Machine-learning estimates, not calculations

cubic niobium monoxide (110) deposited on cubic potassium bromide (100) by surrogate r²SCAN+rVV10 (remark: this method failed a lab check: work of separation) → ideal work of separation (W<sub>sep</sub>) 0.44 J/m²
perovskite yttrium scandate (110) deposited on rhombohedral gallium oxide (01-12) by surrogate r²SCAN+rVV10 → ideal work of separation (W<sub>sep</sub>) 2.01 J/m²